crystal & space group & system & theory & remark & result \\
\hline
NbMo2O3 & P4/mmm & - & ML-DFT-r2SCAN & - & formation energy per atom -1.72 eV atom⁻¹ \\
amorphous Ga60Sn30Al10 oxide & - & - & ML-r2SCAN+rVV10 & a learned potential made the glass & ρ 5.61 g/cm3 \\
GaAs$_{0.625}$P$_{0.375}$/Si$_{0.125}$Ge$_{0.875}$ heterojunction, pseudomorphic on Si$_{0.25}$Ge$_{0.75}$(001) & - & - & ML-HSE06 + spin-orbit coupling & this method failed a lab check & conduction-band edge of the second layer above that of the first layer -0.13 eV \\
Hg$_{0.3125}$Mg$_{0.6875}$S$_{0.3125}$Se$_{0.6875}$/In$_{0.0625}$Ga$_{0.9375}$As$_{0.875}$P$_{0.125}$ heterojunction, pseudomorphic on Si$_{0.03125}$Ge$_{0.96875}$(110) & - & - & ML-HSE06 + spin-orbit coupling & this method failed a lab check & valence-band edge of the first layer above that of the second layer -1.06 eV \\
Td-WTe$_{2}$–1L PtTe$_{2}$ interface & - & - & ML-r2SCAN+rVV10 with HSE06 band edges & this method failed a lab check & electron injection barrier 0.82 eV \\
rhombohedral CaCN$_{2}$(01$\bar{1}$2) contacted by face-centered cubic Pt(110) & - & - & ML-r2SCAN+rVV10 with HSE06 band edges & this method failed a lab check & electron injection barrier 3.00 eV \\
orthorhombic perovskite-type CaZrO$_{3}$(001)/Cd(0001) interface & - & - & ML-r2SCAN+rVV10 with HSE06 band edges & - & electron injection barrier 1.79 eV \\
triclinic Al$_{6}$CuGe$_{2}$As$_{12}$Se$_{14}$S$_{9}$ & No. 1 & - & ML-r2SCAN+rVV10 & - & electron band mass 4.8 mₑ \\
monoclinic La$_{2}$Er$_{2}$Ni$_{2}$SnAl & No. 6 & - & ML-r2SCAN, quasi-harmonic to first order & - & r2SCAN-calculated average linear thermal expansivity at T = 300 K 11.2 ppm/K \\
hexagonal calcium platinum arsenide CaPt$_{6}$As$_{4}$ & No. 174 & - & ML-DFT-r2SCAN & - & plasma frequency ω$_{p}$ 2.92 eV \\
TmMn & Pbcm & - & ML-DFT-r2SCAN & - & intrinsic resistivity at 300 K 144 micro-ohm cm \\
tetragonal silver tetrathioarsenate & No. 121 & (001) surface, from the bulk band edges & ML-DFT-r2SCAN & - & VBM depth below vacuum 5.46 eV \\
cubic RbCl(110)/monoclinic InTaO$_{4}$(110) & - & - & ML-r2SCAN+rVV10 with HSE06 band edges & - & valence-band edge of the film above that of the substrate -0.06 eV \\
PtTe–1L WSe$_{2}$ interface & - & - & ML-r2SCAN+rVV10 & - & rigid work of separation 0.33 J m⁻² \\
cubic LiCl(100)/monoclinic Gd$_{3}$BiO$_{3}$(001) & - & - & ML-r2SCAN+rVV10 with HSE06 band edges & 4f levels left out & valence-band edge of the film above that of the substrate -5.88 eV \\
trigonal Mg$_{6}$In$_{3}$Al intermetallic & No. 164 & - & ML-DFT-r2SCAN & - & plasma frequency ω$_{p}$ 7.25 eV \\
orthorhombic Be$_{7}$Te$_{6}$S & No. 69 & (001) surface & ML-DFT-r2SCAN & - & surface formation energy 0.41 J m⁻² \\
cubic TmHO & No. 216 & - & ML-DFT-r2SCAN & - & static ε$_{r}$ 12.4 \\
orthorhombic Sc$_{2}$Se$_{3}$(001)/rhombohedral KNdTe$_{2}$(10$\bar{1}$4) & - & - & ML-r2SCAN+rVV10 with HSE06 band edges & 4f levels left out & valence-band edge of the film above that of the substrate -0.26 eV \\
amorphous Si$_{0.73}$Al$_{0.23}$Zr$_{0.04}$O$_{1.04}$N$_{0.56}$ & - & - & ML-r2SCAN with HSE06's shift & a learned potential made the glass; this method failed a lab check & predicted optical band gap E$_{g}$ from the Tauc plot 4.44 eV \\
RbOCN & Pbcm & (211) surface, from the bulk band edges & ML-DFT-HSE06 & - & VBM depth below vacuum 6.50 eV \\
hexagonal rubidium nickel sulfide Rb$_{2}$Ni$_{3}$S$_{4}$ & No. 194 & vacant Rb site & ML-r2SCAN+rVV10 with HSE06 band edges & further charges may be stable & (0/+1) charge transition level above the VBM 0.30 eV \\
amorphous Ba0.8Ti0.2O1.2 on GaN & - & - & ML-r2SCAN with hybrid band edges & a learned potential made the glass; this method failed a lab check & conduction-band edge of the insulator above that of the semiconductor 1.22 eV \\
monoclinic Ga$_{4}$Se$_{4}$ClF$_{3}$ & No. 4 & - & ML-DFT-r2SCAN & - & static ε$_{r}$ 8.0 \\